Estimates, from a fitted model

The ML-estimated band gap E_g of CsNbS2O7 takes the value 3.5 eV. The ML-estimated band gap E_g of SbH6Al0.8Co0.2N3F4 takes the value 3.6 eV.